Estimates for ideal, clean interfaces

Calculations on P4/mbm Ta3B2(110) on top of C2/m Hf2Te(001) with ML-r2SCAN+rVV10 yield a work of separation per unit area of 2.6 J m-2. Calculations on Fd-3m LuRh2(111) on top of P-31m ditantalum nitride (0001) with ML-r2SCAN+rVV10 yield a work of separation per unit area of 6.1 J m-2. Calculations on P-6m2 tungsten carbide (10-10) on top of Cmcm vanadium monoboride (010) with ML-r2SCAN+rVV10 yield a work of separation per unit area of 6.7 J m-2. With ML-r2SCAN+rVV10, we obtain for cerium(001) on an iridium oxide (101) substrate (remark: this method has passed no lab check, and failed one on pairs that react) an interface separation energy of 5.7 J m-2. Calculations on Fm-3m rhodium(100) on top of Fm-3m sodium telluride (111) with ML-r2SCAN+rVV10 (remark: this method failed a lab check: work of separation) yield a work of separation per unit area of 1.1 J m-2. Calculations on I4_1md niobium phosphide (001) on top of P-6m2 zirconium monotelluride (11-20) with ML-r2SCAN+rVV10 yield a work of separation per unit area of 2.9 J m-2. With ML-r2SCAN+rVV10, we obtain for P6/mmm vanadium diboride (10-11) on top of Fm-3m sodium fluoride (100) (remark: this method failed a lab check: work of separation) a work of separation per unit area of 0.4 J m-2. With ML-r2SCAN+rVV10, we obtain for I4_1md niobium arsenide (101) on top of F-43m gallium antimonide (110) (remark: this method failed a lab check: work of separation) a work of separation per unit area of 1.6 J m-2.